# Surrogate-model predictions (not simulated directly)

ML-r2SCAN shifted to the HSE06 gap run on Na2LaSbMo2O10 in Pc, #7 finished: direct absorption onset at α = 10 μm⁻¹ = 4.01 eV
ML-r2SCAN shifted to the HSE06 gap run on KMgSnPdF7 in Cmmm, #65 finished: direct absorption onset at α = 10 μm⁻¹ = 3.85 eV
ML-r2SCAN+rVV10 shifted to the HSE06 gap run on Ag2MnP2Se6 in C2/c, #15 finished: direct absorption onset at α = 10 μm⁻¹ = 2.69 eV
ML-r2SCAN shifted to the HSE06 gap run on Rb2Be3S4 in Ibam finished: direct absorption onset at α = 10 μm⁻¹ = 5.72 eV
ML-r2SCAN shifted to the HSE06 gap run on Nd29AlMoC2O47 in P-1, #2 finished: direct absorption onset at α = 10 μm⁻¹ = 4.44 eV
ML-r2SCAN+rVV10 shifted to the HSE06 gap run on MgZrSe3 in P63/mmc finished: direct absorption onset at α = 10 μm⁻¹ = 1.82 eV
ML-r2SCAN shifted to the HSE06 gap run on NaScCdF6 in P3, #143 finished: direct absorption onset at α = 10 μm⁻¹ = 8.33 eV
ML-r2SCAN shifted to the HSE06 gap run on Rb2ZrSe3 in C2/m, #12 finished: direct absorption onset at α = 10 μm⁻¹ = 2.72 eV
ML-r2SCAN shifted to the HSE06 gap run on Na2EuP4O12 in I-4, #82 finished: direct absorption onset at α = 10 μm⁻¹ = 6.56 eV
ML-r2SCAN shifted to the HSE06 gap run on Sr3CdIrO6 in R-3c, #167 finished: direct absorption onset at α = 10 μm⁻¹ = 1.35 eV
ML-r2SCAN+rVV10 shifted to the HSE06 gap run on Ba2LaInS4 in P2/m, #10 finished: direct absorption onset at α = 10 μm⁻¹ = 2.45 eV
ML-r2SCAN shifted to the HSE06 gap run on CsLiNd2Mo4O16 in C2/c, #15 finished: direct absorption onset at α = 10 μm⁻¹ = 5.28 eV